Output of a DFT surrogate:

ML-DFT (r2SCAN) run on D019 MoIr3, neutral Ir vacancy (V_Ir), Ir-rich finished: formation energy = 2.39 eV
ML-r2SCAN+U run on Ni2Ho6Sb16O33 (P1), neutral O vacancy (V_O), O-rich finished: formation energy = 2.69 eV
ML-DFT (r2SCAN) run on MnSn2 (manganese distannide) (P6_222), neutral Mn vacancy (V_Mn), Mn-rich finished: formation energy = 0.57 eV
ML-r2SCAN+rVV10 run on Sr3Ba2Sb2Te2 (R-3m), neutral Te vacancy (V_Te), Te-rich finished: formation energy = 4.61 eV
ML-DFT (r2SCAN) run on TmCoGa (Pnma), neutral Ga vacancy, Ga-rich finished: formation energy = 2.46 eV
ML-r2SCAN+U run on Bi4Mo2TeO15 (C2/c), neutral O vacancy (V_O), O-rich finished: formation energy = 1.71 eV
ML-DFT (r2SCAN) run on MgPtAl (P6_3/mmc), neutral Pt vacancy (V_Pt), Pt-rich finished: formation energy = 2.64 eV
ML-DFT (r2SCAN) run on AlGe2N3 (Pnma), neutral N vacancy (V_N), N-rich finished: formation energy = 2.84 eV
ML-r2SCAN+U run on CaTiS3 (calcium titanium sulfide) (R-3), neutral S vacancy (V_S), S-rich finished: formation energy = 2.98 eV
ML-DFT (r2SCAN) run on LiYMgWN4 (P2_1/c), neutral N vacancy (V_N), N-rich finished: formation energy = 3.70 eV
ML-DFT (r2SCAN) run on PbCuAsO4 (P-1), neutral O vacancy, O-rich finished: formation energy = 2.35 eV
ML-DFT (r2SCAN) run on Ba5Np4O15 (P-3c1), neutral O vacancy (V_O), O-rich finished: formation energy = 4.41 eV
ML-DFT (r2SCAN) run on Zr3Cr3Au2N10 (P2_1/m), neutral N vacancy (V_N), N-rich finished: formation energy = -0.26 eV
ML-DFT (r2SCAN) run on Na3TaO4 (I-43m), neutral Na vacancy, Na-rich finished: formation energy = 4.53 eV
ML-DFT (r2SCAN) run on Zn2Ga2Cu2GeTe8 (Cm), neutral Ge vacancy (V_Ge), Ge-rich finished: formation energy = 0.95 eV
ML-r2SCAN+rVV10 run on ZnAlSbS (R3m), neutral S vacancy (V_S), S-rich finished: formation energy = 3.90 eV